Surrogate-model predictions

When a Fm$\bar{3}$m Al (100)/Fm$\bar{3}$m Rh$_2$P (100) junction is calculated with ML-predicted r²SCAN+rVV10, the work of interfacial separation is 6.05 J/m^2.

We ran ML-predicted r²SCAN+rVV10 on an I4/mcm CuAl$_2$ (211)/Fm$\bar{3}$m GeTe (100) junction (remark: this method failed a lab check: work of separation) and found that its work of interfacial separation is 1.12 J/m^2.

When a Pm$\bar{3}$m CsBr (110)/Fm$\bar{3}$m PbSe (100) junction is calculated with ML-predicted r²SCAN+rVV10, the work of interfacial separation is 0.27 J/m^2.

We ran ML-predicted r²SCAN+rVV10 on I4/m Ta4N5(001) on P213 CoSi(100) and found that its work of interfacial separation is 2.32 J/m^2.